1. Sr4CeBe6As8 [Fd-3m]: ML-r²SCAN bulk modulus 63 GPa
2. K4BaF6(11-20) surface [R-3c]: ML-r²SCAN+rVV10 ionization potential 6.5 eV
3. V2O3(SO4)2 [C2/c]: ML-HSE06 ε_inf 3.5
4. amorphous Hf0.88Ge0.12O0.84N0.77: ML-r²SCAN+rVV10 (remark: a learned potential made the glass) mass per unit volume 9.5 g/cm^3